{"compound": "4H-SiC channel with an a-Si₀.₈N₀.₂O₂.₁ dielectric", "method": "ML-r2SCAN with hybrid band edges", "remark": "a learned potential made the glass; this method failed a lab check", "electron barrier [eV]": 2.90}
{"compound": "Ga₂AsP channel with an a-Sm₂O₃ dielectric", "method": "ML-r2SCAN with hybrid band edges", "remark": "a learned potential made the glass; this method failed a lab check; 4f levels left out", "electron barrier [eV]": 1.15}
{"compound": "amorphous Ba0.9In0.1O1.05 on 4H-SiC", "method": "ML-r2SCAN with hybrid band edges", "remark": "a learned potential made the glass; this method failed a lab check", "electron barrier [eV]": -0.56}
{"compound": "4H-SiC channel with an a-Al₀.₅Hf₀.₅O₁.₂₇N₀.₃₂ dielectric", "method": "ML-r2SCAN with hybrid band edges", "remark": "a learned potential made the glass; this method failed a lab check", "electron barrier [eV]": 0.65}
{"compound": "3C-SiC channel with an a-Be₀.₆Zr₀.₄O₁.₄ dielectric", "method": "ML-r2SCAN with hybrid band edges", "remark": "a learned potential made the glass; this method failed a lab check", "electron barrier [eV]": 2.61}
{"compound": "GaAs channel with an a-SiO₀.₄₄N₁.₀₄ dielectric", "method": "ML-r2SCAN with hybrid band edges", "remark": "a learned potential made the glass; this method failed a lab check", "electron barrier [eV]": 2.65}
{"compound": "4H-SiC channel with an a-Ti₀.₉Mg₀.₁O₁.₉ dielectric", "method": "ML-r2SCAN with hybrid band edges", "remark": "a learned potential made the glass; this method failed a lab check", "electron barrier [eV]": -0.39}
{"compound": "1L MoS₂ channel with an a-BInO₃ dielectric", "method": "ML-r2SCAN with hybrid band edges", "remark": "a learned potential made the glass; this method failed a lab check", "electron barrier [eV]": 0.38}
{"compound": "4H-SiC channel with an a-Al₀.₇Sr₀.₃O₁.₃₅ dielectric", "method": "ML-r2SCAN with hybrid band edges", "remark": "a learned potential made the glass; this method failed a lab check", "electron barrier [eV]": 0.79}
{"compound": "amorphous Ge0.9La0.1O1.42N0.35 on InAs", "method": "ML-r2SCAN with hybrid band edges", "remark": "a learned potential made the glass; this method failed a lab check", "electron barrier [eV]": 2.08}
{"compound": "amorphous Ti0.7Si0.3O2 on InAs", "method": "ML-r2SCAN with hybrid band edges", "remark": "a learned potential made the glass; this method failed a lab check", "electron barrier [eV]": 2.48}
{"compound": "1L WSe₂ channel with an a-Y₀.₆Si₀.₄O₁.₂₄N₀.₃₁ dielectric", "method": "ML-r2SCAN with hybrid band edges", "remark": "a learned potential made the glass; this method failed a lab check", "electron barrier [eV]": 2.31}
{"compound": "GaN channel with an a-Al₀.₇Si₀.₃O₁.₄₁N₀.₁₆ dielectric", "method": "ML-r2SCAN with hybrid band edges", "remark": "a learned potential made the glass; this method failed a lab check", "electron barrier [eV]": 2.99}
{"compound": "amorphous La0.7P0.3O1.54N0.17 on Si", "method": "ML-r2SCAN with hybrid band edges", "remark": "a learned potential made the glass; this method failed a lab check", "electron barrier [eV]": 2.38}
{"compound": "4H-SiC channel with an a-Sm₀.₆Zr₀.₄O₁.₇ dielectric", "method": "ML-r2SCAN with hybrid band edges", "remark": "a learned potential made the glass; this method failed a lab check; 4f levels left out", "electron barrier [eV]": 0.11}
{"compound": "GaN channel with an a-Si₀.₇Zr₀.₃O₂ dielectric", "method": "ML-r2SCAN with hybrid band edges", "remark": "a learned potential made the glass; this method failed a lab check", "electron barrier [eV]": 3.18}
{"compound": "GaN channel with an a-B₀.₉Zn₀.₁O₁.₄₅ dielectric", "method": "ML-r2SCAN with hybrid band edges", "remark": "a learned potential made the glass; this method failed a lab check", "electron barrier [eV]": 4.13}
{"compound": "1L MoSe₂ channel with an a-Zr₀.₆Si₀.₄O₂ dielectric", "method": "ML-r2SCAN with hybrid band edges", "remark": "a learned potential made the glass; this method failed a lab check", "electron barrier [eV]": 1.64}
{"compound": "InAlAs₂ channel with an a-Ti₀.₈La₀.₂O₁.₉ dielectric", "method": "ML-r2SCAN with hybrid band edges", "remark": "a learned potential made the glass; this method failed a lab check", "electron barrier [eV]": 0.66}
{"compound": "Ge₇Sn channel with an a-Si₀.₈Er₀.₂O₁.₉ dielectric", "method": "ML-r2SCAN with hybrid band edges", "remark": "a learned potential made the glass; this method failed a lab check; 4f levels left out", "electron barrier [eV]": 4.26}
{"compound": "Ga₂AsP channel with an a-AlDyO₃ dielectric", "method": "ML-r2SCAN with hybrid band edges", "remark": "a learned potential made the glass; this method failed a lab check; 4f levels left out", "electron barrier [eV]": 1.74}
{"compound": "1L WS₂ channel with an a-Y₀.₈Si₀.₂O₁.₆ dielectric", "method": "ML-r2SCAN with hybrid band edges", "remark": "a learned potential made the glass; this method failed a lab check", "electron barrier [eV]": 3.10}
{"compound": "1L WS₂ channel with an a-P₀.₆Ti₀.₄O₁.₇ dielectric", "method": "ML-r2SCAN with hybrid band edges", "remark": "a learned potential made the glass; this method failed a lab check", "electron barrier [eV]": 0.74}
{"compound": "Ga₂AsP channel with an a-Hf₀.₅Si₀.₅O₁.₇₁N₀.₁₉ dielectric", "method": "ML-r2SCAN with hybrid band edges", "remark": "a learned potential made the glass; this method failed a lab check", "electron barrier [eV]": 2.25}
{"compound": "AlGaAs₂ channel with an a-InO₂ dielectric", "method": "ML-r2SCAN with hybrid band edges", "remark": "a learned potential made the glass; this method failed a lab check", "electron barrier [eV]": -1.85}
{"compound": "4H-SiC channel with an a-Y₀.₆P₀.₄O₁.₁₆N₀.₅ dielectric", "method": "ML-r2SCAN with hybrid band edges", "remark": "a learned potential made the glass; this method failed a lab check", "electron barrier [eV]": 1.42}
{"compound": "InGaAs₂ channel with an a-Ga₀.₇Ti₀.₃O₁.₆₅ dielectric", "method": "ML-r2SCAN with hybrid band edges", "remark": "a learned potential made the glass; this method failed a lab check", "electron barrier [eV]": 1.69}
{"compound": "GaN channel with an a-La₂Hf₂O₇ dielectric", "method": "ML-r2SCAN with hybrid band edges", "remark": "a learned potential made the glass; this method failed a lab check", "electron barrier [eV]": 1.84}
{"compound": "GaN channel with an a-Ti₀.₈B₀.₂O₁.₃₈N₀.₃₅ dielectric", "method": "ML-r2SCAN with hybrid band edges", "remark": "a learned potential made the glass; this method failed a lab check", "electron barrier [eV]": 0.50}
{"compound": "amorphous Al0.6Sc0.4O1.5 on SiGe3", "method": "ML-r2SCAN with hybrid band edges", "remark": "a learned potential made the glass; this method failed a lab check", "electron barrier [eV]": 2.55}
{"compound": "Si channel with an a-Al₂Si₂O₇ dielectric", "method": "ML-r2SCAN with hybrid band edges", "remark": "a learned potential made the glass; this method failed a lab check", "electron barrier [eV]": 2.25}
{"compound": "Ge channel with an a-Al₀.₇Si₀.₃O₀.₆₆N₀.₆₆ dielectric", "method": "ML-r2SCAN with hybrid band edges", "remark": "a learned potential made the glass; this method failed a lab check", "electron barrier [eV]": 2.53}